# Predictions of a model fitted to DFT for real and hypothetical materials (not simulated directly)

1. YBiV2O8 (I-4m2), at 300 K: ML-r²SCAN mode-heat-capacity-weighted average anharmonic linewidth as a percentage of frequency 3.28
2. La2N2Sb (C2/c), 300 K: ML-r²SCAN mode-heat-capacity-weighted average anharmonic linewidth as a percentage of frequency 1.61
3. F3NO (Aem2), 300 K: ML-r2SCAN+rVV10 mode-heat-capacity-weighted average anharmonic linewidth as a percentage of frequency 7.04
4. K3Se3Si (C2/m), 300 K: ML-r2SCAN+rVV10 mode-heat-capacity-weighted average anharmonic linewidth as a percentage of frequency 4.82
5. silver aluminum tin sulfide (AgAlSnS4) (I-4), 300 K: ML-r2SCAN+rVV10 mode-heat-capacity-weighted average anharmonic linewidth as a percentage of frequency 2.28
6. Mg7MnO16Si4 (P-1), 300 K: ML-r2SCAN+U mode-heat-capacity-weighted average anharmonic linewidth as a percentage of frequency 1.26
7. rhodium tin telluride (RhSnTe) (P21/c), 300 K: ML-r²SCAN mode-heat-capacity-weighted average anharmonic linewidth as a percentage of frequency 0.48
8. Ga2N6S6Sc4Se3Y6 (C222), 300 K: ML-r²SCAN mode-heat-capacity-weighted average anharmonic linewidth as a percentage of frequency 1.42
9. strontium nickel indium oxide (SrNiInO6) (P312), 300 K: ML-r²SCAN mode-heat-capacity-weighted average anharmonic linewidth as a percentage of frequency 1.56
10. sodium protactinium uranium nitride (Na3PaU2N6) (C2/m), 300 K: ML-r²SCAN mode-heat-capacity-weighted average anharmonic linewidth as a percentage of frequency 2.22
11. lead iron tin oxide (PbFeSn2O6) (P42/nmc), 300 K: ML-r2SCAN+U mode-heat-capacity-weighted average anharmonic linewidth as a percentage of frequency 4.30
12. yttrium niobium rhodium antimonide (YNbRh2Sb2) (Pmn21), 300 K: ML-r²SCAN mode-heat-capacity-weighted average anharmonic linewidth as a percentage of frequency 0.54
13. K2ZrSe3 (Cmcm), at 300 K: ML-r2SCAN+rVV10 mode-heat-capacity-weighted average anharmonic linewidth as a percentage of frequency 6.93
14. Er4O15S6Sn6Tb2 (C2), 300 K: ML-r²SCAN mode-heat-capacity-weighted average anharmonic linewidth as a percentage of frequency 2.21
15. magnesium gadolinium oxide (MgGd2O4) (Cm), 300 K: ML-r²SCAN mode-heat-capacity-weighted average anharmonic linewidth as a percentage of frequency 4.03
16. Al6Ba4O12S (C2/c), 300 K: ML-r²SCAN mode-heat-capacity-weighted average anharmonic linewidth as a percentage of frequency 3.25
17. BeSnAs2 (I-42d), at 300 K: ML-r²SCAN mode-heat-capacity-weighted average anharmonic linewidth as a percentage of frequency 0.32
18. Mg2Sn2As3P (C2), at 300 K: ML-r2SCAN+rVV10 mode-heat-capacity-weighted average anharmonic linewidth as a percentage of frequency 0.68
19. Ba2F2Te (I4/mmm), 300 K: ML-r2SCAN+rVV10 mode-heat-capacity-weighted average anharmonic linewidth as a percentage of frequency 1.90
20. ordered Zn0.75Mg0.25S (P-43m), 300 K: ML-r²SCAN mode-heat-capacity-weighted average anharmonic linewidth as a percentage of frequency 1.18
21. CdLi2Se3SiTe (Cm), 300 K: ML-r²SCAN mode-heat-capacity-weighted average anharmonic linewidth as a percentage of frequency 1.76
22. Ca2Gd5Nb2Co3O20 (Cmce), at 300 K: ML-r2SCAN+U mode-heat-capacity-weighted average anharmonic linewidth as a percentage of frequency 3.10
23. ordered CsYSiTe0.5S3.5 (P212121), 300 K: ML-r2SCAN+rVV10 mode-heat-capacity-weighted average anharmonic linewidth as a percentage of frequency 2.66
24. Ag6Po8TaV (P-4m2), 300 K: ML-r2SCAN+rVV10 mode-heat-capacity-weighted average anharmonic linewidth as a percentage of frequency 4.03